| compound | space group | system | method | 50% thermal conductivity accumulation frequency [cm⁻¹] |
|---|---|---|---|---|
| orthorhombic NaMg₂SbN₄ | Pna2₁ | T/K = 300 | ML-r2SCAN | 58.6 |